- tetragonal AgAlY₆ [I4/mmm, no. 139]: ML-r2SCAN longitudinal sound velocity 4.28 km s⁻¹